Surrogate-model predictions for real and hypothetical materials (not calculations):

We ran ML-DFT-r2SCAN on a (001)-oriented CrSb2 surface [I-42d] and found that its surface energy is 0.43 J/m².
We ran ML-r2SCAN with hybrid band edges on the amorphous Nd0.5La0.5O0.91N0.39/GaN heterojunction (remark: a learned potential made the glass; this method failed a lab check; 4f levels left out) and found that its electron barrier is 0.53 eV.
We ran ML-DFT-HSE06 on Sr4Ca9Cd4O17 [P4/mmm] and found that its predicted band gap is 2.31 eV.
We ran ML-r2SCAN+rVV10 on a neutral Ag vacancy in Ba4AgAsSb2 [I4/mmm] (Ag-rich) and found that its defect formation energy is 0.21 eV.
When the NaF(100)/K2S(110) heterojunction is calculated with ML-r2SCAN+rVV10 with HSE06 band edges, the valence offset (film less substrate) is -4.16 eV.
When a-Ge0.56S0.44 is calculated with ML-r2SCAN+rVV10 (remark: a learned potential made the glass), the formation energy is -0.11 eV/atom.
When the amorphous Sc0.9Al0.1O1.45/Si heterojunction is calculated with ML-r2SCAN with hybrid band edges (remark: a learned potential made the glass; this method failed a lab check), the electron barrier is 1.62 eV.
When NbZn3 on AlGaN2(000-1) is calculated with ML-r2SCAN with HSE06 band edges (remark: this method failed a lab check), the electron barrier is 2.49 eV.
When Cs2LaSmS4 [Pmma] is calculated with ML-DFT-r2SCAN (remark: 4f levels left out), the predicted band gap is 2.55 eV.
When a (10-10)-oriented YMgAuO3 surface [P63mc] is calculated with ML-DFT-r2SCAN, the ionization potential is 5.00 eV.
When the Fe–Sc antisite pair in FeScO3 [P63/mmc] (charge: 0) is calculated with ML-r2SCAN+U, the energy to exchange two nearby atoms is 1.26 eV.
We ran ML-r2SCAN+rVV10 on the InSb(110)/Ta5B6(010) interface (remark: this method failed a lab check) and found that its work of separation is 1.99 J/m².
We ran ML-r2SCAN+rVV10 with HSE06 band edges on a film of Fe(110) on orthorhombic perovskite-type SrHfO3(001) and found that its electron barrier is 1.64 eV.
We ran ML-HSE06 + spin-orbit coupling on the In0.125Al0.0625Ga0.8125As–GaAs0.5625P0.4375 heterointerface, (001) orientation, at the in-plane lattice constant of CdSe (remark: this method failed a lab check) and found that its hole barrier from the first layer into the second is 0.02 eV.
When RbZnF3 [P-4m2] is calculated with ML-r2SCAN and HSE06, the static permittivity is 7.5.
We ran an ML model of a dielectric-dependent hybrid + spin-orbit coupling on β-Al0.5In0.25Ga1.25O3/β-Al1.5In0.25Ga0.25O3 on β-Ga2O3(010) (remark: this method failed a lab check) and found that its hole barrier from the first layer into the second is 0.29 eV.
We ran ML-r2SCAN and r2SCAN+rVV10 on Bi2TeSe2 [R-3m] and found that its static permittivity is 77.
When MnNb2(P2O7)3 [P21/c] is calculated with ML-r2SCAN+U, the mean electron mass is 8.1 electron masses.
When Sn in Ta at 450 K is calculated with ML-DFT-r2SCAN, the free energy of segregation to grain boundaries is -0.46 eV.
We ran ML-r2SCAN with HSE06 band edges on AlGaAs2(001) with a Nb6C5 overlayer (remark: this method failed a lab check) and found that its electron barrier is 0.75 eV.
When Rh3Te8 [P-3m1] is calculated with ML-DFT-r2SCAN, the energy of formation is -0.38 eV per atom.
When NaH [F-43m] is calculated with ML-r2SCAN+rVV10, the shear modulus is 10.4 GPa.
We ran ML-r2SCAN+rVV10 on a film of Tl(0001) on rock salt-type TiC(110) (remark: this method failed a lab check) and found that its work of separation is 1.89 J/m².
When a (011)-oriented Mg2GeO4 surface [Imma] is calculated with ML-DFT-r2SCAN, the surface energy is 1.55 J/m².
We ran ML-DFT-r2SCAN on Ti3Pd5 on ZnS(001) and found that its interface energy is 0.32 J/m².
When the SrSnO3–SrZrO3 heterointerface, (001) orientation, at the in-plane lattice constant of KNbO3 is calculated with an ML model of a dielectric-dependent hybrid + spin-orbit coupling (remark: this method failed a lab check), the electron barrier from the first layer into the second is 1.65 eV.
When Ba12Zn5In [Immm] is calculated with ML-DFT-r2SCAN, the predicted band gap is 0.00 eV.
When Li_Sr in SrSnO3 [Pnma] is calculated with ML-r2SCAN with HSE06 band edges (remark: further charges may be stable), the transition level above valence band (0/-1) is 0.89 eV.
When CaCu4P3 [P4/mmm] is calculated with ML-DFT-r2SCAN, the shear modulus is 57 GPa.
When the dilute limit of Mn doping in In [P63/mmc] is calculated with ML-DFT-r2SCAN, the heat of solution from its element is 0.53 eV.
When Ac vacancy in Ac2ScGaO6 [P21/c] (in the growth that favours it most) is calculated with ML-r2SCAN with HSE06 band edges (remark: further charges may be stable), the formation energy with Fermi level in mid gap is -0.23 eV.
We ran ML-r2SCAN+rVV10 on a-Hf0.23Ge0.41Si0.23Se0.13 (remark: a learned potential made the glass) and found that its Young's modulus is 87 GPa.